Values estimated by a neural network (not calculations).

At the ML-r²SCAN level, Mn2CoC6N6 (P-31m) shows a predicted ∂E_g/∂(ln V) of 3.86 eV.
According to ML-r²SCAN shifted to the HSE06 gap, Gd2FeZnAs2O2 (P-4m2) has an ordinary refractive index at 589 nm of 3.86.
According to ML-LDA, Al3Zr12Sb9P2 (R-3c) has an elastic modulus (E) of 159 GPa.
According to ML-r²SCAN+rVV10, S5H9N2O8La (P2_1/c) has a predicted ∂E_g/∂(ln V) of -0.24 eV.